Surrogate-model predictions

## orthorhombic PtGe(101)/B2 TbMg(110) interface
surrogate r²SCAN+rVV10 results
work of separation: 3 J/m2

## Pm-3m ScRh3(100) on Pnma CaTiO3(010)
surrogate r²SCAN+rVV10 results
remark: this method failed a lab check: work of separation
work of separation: 2.59 J/m2

## B2 ErMg(110)/orthorhombic CoB(001) interface
surrogate r²SCAN+rVV10 results
work of separation: 3.84 J/m2

## tetragonal TiGa$_3$(112)/rhombohedral GeSb$_2$Te$_4$(0001) interface
surrogate r²SCAN+rVV10 results
remark: this method failed a lab check: work of separation
work of separation: 0.78 J/m2

## Pnma TiSi(210) on Pbca HfO2(010)
surrogate r²SCAN+rVV10 results
remark: this method failed a lab check: work of separation
work of separation: 1.85 J/m2

## body-centered tetragonal In(101)/trigonal GaPO$_4$(0001) interface
surrogate r²SCAN+rVV10 results
remark: this method failed a lab check: work of separation
work of separation: 1.48 J/m2

## Pm-3m TiIr3(111) on Pm-3m Pd3Sn(111)
surrogate r²SCAN+rVV10 results
work of separation: 4.2 J/m2

## P63/mcm Ta5N6(0001) on Cmcm ZrSi2(010)
surrogate r²SCAN+rVV10 results
work of separation: 3.19 J/m2

## Al(001)/TiSi$_2$(001) (C54 type) stack
surrogate r²SCAN+rVV10 results
remark: this method has passed no lab check, and failed one on pairs that react
work of separation: 2.5 J/m2

## hexagonal La(0001)/SnSe(100) [Pnma] interface
surrogate r²SCAN+rVV10 results
remark: this method failed a lab check: work of separation
work of separation: 1.62 J/m2

## hexagonal Zn(0001)/tetragonal BaTe$_2$(101) interface
surrogate r²SCAN+rVV10 results
remark: this method failed a lab check: work of separation
work of separation: 0.99 J/m2

## Co(0001)/litharge-type PbO(001) stack
surrogate r²SCAN+rVV10 results
remark: this method failed a lab check: a work of adhesion's change between two substrates
work of separation: 1.04 J/m2